Please note that all values here are machine-learned estimates of the indicated method's results, not actual calculations or measurements. Some random noise has been added.

We consider molybdenum at an interstitial site at the plane of contact between TaV₂ and Si(110) (remark: an idealized interface), for which the estimated r2SCAN segregation energy (negative when the best interface site is more stable than a site inside the semiconductor) is -3.7 eV.
The interfacial segregation energy obtained with estimated r2SCAN for the Pd_i defect placed at the NiSi-on-SiGe(100) interface (remark: an idealized interface) is about -1.2 eV.
Next is the TiPt₈/Si(110) heterointerface hosting substitutional tellurium (remark: an idealized interface), where estimated r2SCAN puts the minimum segregation energy (interface minus semiconductor interior, at the most favourable site) at -1.5 eV.
The entry for substitutional zinc sitting between the WNi₄ film and the Si(110) surface (remark: an idealized interface) records the estimated r2SCAN interface segregation energy as about -1.4 eV.
The estimated r2SCAN prediction for the segregation energy per dopant atom of the Ti₃Cu₄/Si(110) interface with boron on the Si sublattice (remark: an idealized interface) is about -1.7 eV.
The bulk-to-interface transfer energy (dopant energy at the best interface site minus that in the semiconductor) for the Ta₂Ni (relaxed from COD 1524530)/Si(100) heterointerface hosting an extra zirconium atom between lattice sites (remark: an idealized interface), according to estimated r2SCAN, is about -2.52 eV.
Evaluating the segregation energy for ruthenium at an interstitial site in the interfacial region of VN/Si(110) (remark: an idealized interface) with estimated r2SCAN gives -0.7 eV.
The interfacial dopant segregation energy obtained with estimated r2SCAN for the scandium interstitial at the buried interface of Zr₅Ge₃ (Mn5Si3 type)-covered Si(111) (remark: an idealized interface) is -2.4 eV.
In this work, the bulk-to-interface segregation energy for a single zinc interstitial located at the Si(100)/PtIn₂ boundary (remark: an idealized interface) at the estimated r2SCAN level is -1.88 eV.
Our estimated r2SCAN estimate of the solute segregation energy (energy with the dopant at its preferred interface site less that with it in the semiconductor) for TiO₂ on Si(100) with zinc on the Si sublattice at the interface (remark: an idealized interface; a learned potential made the glass) is -0.3 eV.
Result for an interface between Tb₂O₃ and Si(100) containing bismuth on a host lattice site (remark: an idealized interface; a learned potential made the glass), estimated r2SCAN level, interface segregation energy: about -0.7 eV.
When a substitutional boron atom at the Gd₃Si₅/Ge(110) interface (remark: an idealized interface) is treated with estimated r2SCAN, the segregation energy (best interface site versus semiconductor bulk, negative values favour pile-up) is about -1.9 eV.
